Calculated results with some random noise added

approximate HSE06 run on HfO2 (Pca21), interstitial O atom as a nearest neighbour of a single F atom replacing O (remark: the host may rearrange around F_O–O_i(+1)) finished: fixed-charge binding energy for F_O(+1) + O_i(0) → F_O–O_i(+1) = -0.28 eV
approximate HSE06 run on wurtzite AlN (P63mc), Be on Al's site next to S on N's site finished: energy released by the reaction Be_Al(-1) + S_N(+1) → Be_Al–S_N(0) = 1.3 eV
approximate HSE06 run on diamond cubic Si, Ga on Si's site next to interstitial H finished: equilibrium binding energy at the conduction band's bottom = 0.45 eV